Learned estimates of DFT results for possibly hypothetical materials:

ML-r²SCAN gives NdAsOS2 [C2/m, No. 12] (at T = 300 K) a median relaxation time τ of the heat carriers of 8 ps.
ML-r²SCAN gives Sr3BiO3Br3 [Pnma, No. 62] (at T = 300 K) a median relaxation time τ of the heat carriers of 6 ps.
ML-r2SCAN+U gives K14Mn2O9 [P-3, No. 147] (at T = 300 K) a median relaxation time τ of the heat carriers of 10 ps.
ML-r²SCAN predicts that Tl2Cu2MoPdS10 [P21, No. 4] (at T = 300 K) has a median relaxation time τ of the heat carriers of 6 ps.
ML-r2SCAN+rVV10 gives BeSnAsP [R3m, No. 160] (at T = 300 K) a median relaxation time τ of the heat carriers of 91 ps.
ML-r2SCAN+rVV10 gives Y5Nb2Ag7Se16 [P-43m, No. 215] (at T = 300 K) a median relaxation time τ of the heat carriers of 11 ps.
ML-r²SCAN predicts that AgPd(PO4)2 [C2/m] (at 300 K) has a median relaxation time τ of the heat carriers of 6 ps.
ML-r²SCAN predicts that Sc4B6O15 [R3] (at 300 K) has a median relaxation time τ of the heat carriers of 9 ps.